The following values are all machine-learning estimates of the named functional's results, rather than calculations or measurements. Some random noise has been added.

With ML-estimated HSE06, the binding energy (energy released on pairing) for neutral defects for a Hf atom occupying a Mg lattice site adjacent to a Ni atom occupying a Mg lattice site (HfMg–NiMg) in magnesium monoxide (MgO) (Fm-3m) is 2.28 eV.
Q: What is the ML-estimated HSE06 pair binding energy for a single nitrogen adatom immediately neighbouring substitutional selenium on the S site in monolayer WS2 (remark: all defects neutral)? A: -0.2 eV.
The value we adopt for the ML-estimated HSE06 binding energy E$_b$ (energy released on pairing) for neutral pair from neutral constituents of sulfur incorporated on the carbon sublattice paired with bromine incorporated on the carbon sublattice (S$_{C}$–Br$_{C}$) in 4H-silicon carbide (P6$_3$mc) is 0.17 eV.
The value we adopt for the ML-estimated HSE06 association energy (isolated defects minus complex) for neutral pair from neutral constituents of Ni on Zr's site next to interstitial Pt in monoclinic ZrO2 (P21/c) is 5.6 eV.
This section concerns the first-neighbour pair formed by a single manganese adatom and an added boron atom on top of the layer in monolayer MoTe2, whose complex binding energy (sum of the two neutral formation energies minus that of the neutral pair) in ML-estimated HSE06 is 0.2 eV.
The ML-estimated HSE06 result for the binding energy (positive if they attract) (between neutral defects) of a defect pair of a substitutional Te impurity at the Se site and a substitutional Na impurity at the W site in 2H-WSe₂ is 0.3 eV.
Modelling Al on Ce's site next to Se on O's site in ceria (CeO2) (Fm-3m) with ML-estimated HSE06, one finds that the binding energy (positive if they attract) (between neutral defects) is about 2.5 eV.
The value we adopt for the ML-estimated HSE06 pairing energy (isolated neutral defects minus neutral pair, positive if bound) of a complex of ruthenium occupying one Mo site and the Nb_Mo substitutional defect at nearest-neighbour separation in monolayer MoS2 is about 1.0 eV.
Here the defect-pair binding energy for fluorine substituting for Mo directly beside the Bi_Mo substitutional defect in monolayer MoTe2 (remark: all defects neutral) is given by ML-estimated HSE06 as 1.5 eV.
Q: What is the ML-estimated HSE06 pair binding energy for neutral pair from neutral constituents (positive if bound) for the complex formed by a Co substitutional on In and a Mg substitutional on Ga in CuAu-type InGaAs$_{2}$ (an ordered alloy)? A: 0.2 eV.
According to ML-estimated HSE06, the binding energy (isolated defects minus complex) for neutral pair from neutral constituents for the complex formed by the sodium interstitial and the tungsten interstitial (Na_i–W_i) in zincblende zinc selenide (F-43m) equals about 0.22 eV.
For a system consisting of interstitial Ni next to interstitial Pd in zinc-blende CdTe (F-43m), the ML-estimated HSE06 binding energy Eb (neutral defects, positive means attraction) is about 0.76 eV.
Checked the ML-estimated HSE06 binding energy Eb (neutral defects, energy cost of separating the pair) for a Li–Te defect pair (Li_Ti–Te_O) in rutile titanium(IV) oxide (P4_2/mnm) and got 5.3 eV.
The predicted binding energy (positive if they attract) (between neutral defects) for a La–Na defect pair (La_Ga–Na_Ga) in CuAu-I ordered In0.5Ga0.5As (ordered alloy), using ML-estimated HSE06, is about 0.09 eV.
ML-estimated HSE06 E_bind for neutral defects (positive = bound) for the complex formed by an interstitial Hf atom and a Sb-for-B substitution (Hf(i)–Sb(B)) in zinc-blende BAs: -0.5 eV.
